Learned estimates of DFT results for real and hypothetical materials (not calculations):

Al₂SbP in P4̄m2, No. 115, 300 K
functional: ML-r²SCAN+rVV10
median lifetime (heat carriers): 98 ps

Al₆FeCo₂Pd₁₅ in Cmm2, No. 35
functional: ML-r²SCAN
plasmonic quality −ε1/ε2 at 633 nm: 0.35